Within ML-RPBE, a (100)-oriented SrSc6 surface (space group Pm-3m, #221) is found to have a RPBE adsorption energy of O of -3.50 eV.